Machine-learning estimates, not calculations

{"formula": "P-6m2 ZrTe(10-10) on I4/mmm Ba4Sb2O(001)", "xc": "estimated r2SCAN+rVV10", "remark": "this method failed a lab check: work of separation", "W_sep [J m⁻²]": 0.57}
{"formula": "cubic YMg(111) on top of rhombohedral PdCoO₂(0001)", "xc": "estimated r2SCAN+rVV10", "W_sep [J m⁻²]": 5.07}
{"formula": "cubic vanadium nitride (100) on top of tetragonal Y₂BiO₂(001)", "xc": "estimated r2SCAN+rVV10", "W_sep [J m⁻²]": 2.05}
{"formula": "face-centered cubic platinum(111) on top of cubic ruthenium aluminide (110)", "xc": "estimated r2SCAN+rVV10", "W_sep [J m⁻²]": 4.88}
{"formula": "orthorhombic niobium monoboride (010) on top of Cu3Au-type VIr₃(110)", "xc": "estimated r2SCAN+rVV10", "W_sep [J m⁻²]": 5.38}
{"formula": "hcp erbium(0001) on top of tetragonal dicobalt boride (110)", "xc": "estimated r2SCAN+rVV10", "W_sep [J m⁻²]": 4.33}
{"formula": "orthorhombic antimony trisulfide (101) on top of cubic lithium bromide (100)", "xc": "estimated r2SCAN+rVV10", "W_sep [J m⁻²]": 0.21}
{"formula": "cubic niobium carbide (100) on top of triclinic HZO(110) [baddeleyite (110)]", "xc": "estimated r2SCAN+rVV10", "remark": "this method failed a lab check: work of separation", "W_sep [J m⁻²]": 1.21}